Crystal; Symmetry; System; Method; Remark; Result
Nb₂CS₂/ZrSe₂ monolayer contact; -; -; ML-r2SCAN+rVV10 with HSE06 band edges; this method failed a lab check; barrier height ΦBn 0.74 eV
CsH₂PO₂; Pnma, No. 62; (013)-oriented surface, from the bulk band edges; ML-r2SCAN meta-GGA; -; ionization potential (IP) 6.27 eV
RuAl (110)/PdSe₂ monolayer contact; -; -; ML-r2SCAN+rVV10 with HSE06 band edges; this method failed a lab check; barrier height ΦBn 1.00 eV
BaSr2Ca3Br3N3; P-1; -; ML-r2SCAN meta-GGA; -; predicted band gap 2.09 eV
SnP; Fm-3m, No. 225; V_Sn⁰ defect, Sn-rich; ML-r2SCAN meta-GGA; -; E_f 0.92 eV
PtCaAs; Fmmm, No. 69; -; ML-r2SCAN meta-GGA; -; ρ(300 K) 81 μΩ·cm
TcScN₂; Pnma, No. 62; (101)-oriented surface; ML-r2SCAN meta-GGA; -; specific surface energy 1.81 J m⁻²
C7H4CoO2S; C2/c; -; ML-r2SCAN meta-GGA; -; εs 4.46
glassy HfO₂-Y₂O₃-Nb₂O₅ (27.3 mol% Y₂O₃ and 12.6 mol% Nb₂O₅, balance HfO₂); -; -; ML-r2SCAN with HSE06's shift; "a learned potential made the glass; this method failed a lab check"; predicted Eg (Tauc) 4.53 eV
tetragonal CuGaS₂ (110) on a tetragonal InGaAs₂ (100) [zincblende (110)] substrate, fit 3; -; -; ML-r2SCAN+rVV10; this method failed a lab check; work of separation 0.65 J m⁻²
Zn₄Os₃As₃; Im-3m, No. 229; -; ML-r2SCAN meta-GGA; -; predicted band gap 0.00 eV
MgSrGe; Pnma, No. 62; Ni_Mg defect, in the growth that favours it most; ML-r2SCAN with HSE06 band edges; further charges may be stable; midgap formation energy 1.27 eV
Zn₅USc₄; P4/mmm, No. 123; -; ML-r2SCAN meta-GGA; -; ħω_p 2.82 eV
Ag₂Ra₂O₅; Pna2₁, No. 33; -; ML-r2SCAN+U; without LO-TO splitting; top zone-centre optical mode 613 cm-1
In₄Rb₄Cs₄Se₅S₅; P4/mmm, No. 123; -; ML-HSE06 hybrid DFT; -; predicted band gap 2.78 eV
GaRh₇O₁₂; C2/c, No. 15; F_O defect; ML-HSE06 hybrid DFT; further charges may be stable; charge-state transition level (0/-) referenced to the VBM 2.09 eV
MoZr₃Y₄N₈; R-3m, No. 166; (01-12)-oriented surface; ML-r2SCAN meta-GGA; -; specific surface energy 1.28 J m⁻²
Ga₉K₃O₂S₁₃; P-6, No. 174; -; ML-r2SCAN meta-GGA; -; εs 9.3
HfO₂ covered by Ag₃Pt, with 2 O/nm² at the interface; -; -; ML-r2SCAN meta-GGA; "a learned potential made the glass; this method failed a lab check"; effective work function 5.22 eV
NaTaO₃/LaAl₀.₇₅Sc₀.₂₅O₃ heterojunction, coherently strained to (001)-oriented SrTiO₃; -; -; an ML model of a dielectric-dependent hybrid + SOC; this method failed a lab check; CBO (LaAl₀.₇₅Sc₀.₂₅O₃ − NaTaO₃) 1.90 eV
SnAg₂Te₂S; Cmc2₁, No. 36; Sb_Te defect, in the growth that favours it most; ML-r2SCAN+rVV10 with HSE06 band edges; further charges may be stable; midgap formation energy 0.94 eV
CuInZrSe2S; Pnma; -; ML-r2SCAN+rVV10; -; E_f -1.01 eV atom⁻¹
Pna21 CdP2(100) on Im-3m Nb(100); -; -; ML-r2SCAN+rVV10; this method failed a lab check; work of separation 2.88 J m⁻²
V₈Si; I4/mmm, No. 139; (110)-oriented surface; ML-r2SCAN meta-GGA; -; adsorption energy of OH calculated with the r²SCAN functional -2.21 eV